Surrogate-model predictions

Calculations on La_{Zr}–Li_{Zr} in monoclinic HfZrO4 (Pc, No. 7) (ordered mixed crystal) with estimated HSE06 yield a pairing energy (La_{Zr}[0] + Li_{Zr}[0] → (La_{Zr}–Li_{Zr})[0], isolated defects minus complex) of 1.36 eV.
Calculations on Fe on Al's site next to Ge on Al's site in α-Al2O3 (R-3c) with ML-HSE06 yield a pairing energy (neutral pair from neutral constituents, isolated defects minus complex) of 2.32 eV.